Estimates from a network trained on simulations for possibly hypothetical materials.

Task: estimate the ML-r2SCAN+rVV10 result for La3ZnAlS7 in P63.
Answer: static permittivity 16

Q: What does ML-DFT-r2SCAN give for a (101̄1)-oriented rhombohedral Y₈Pt₃AsTe₄ surface in R3̄m?
A: The surface energy is 0.9 J/m2.

Q: What does ML-DD-RSH-CAM give for an O-site vacancy in orthorhombic CaY₂O₄ in Cmcm (remark: further charges may be stable)?
A: The transition level above valence band (+1/0) is 5.5 eV.

Task: estimate the ML-r2SCAN+rVV10 result for tetragonal KMnPS₄ in I4/mcm.
Answer: hole mass 3 m_e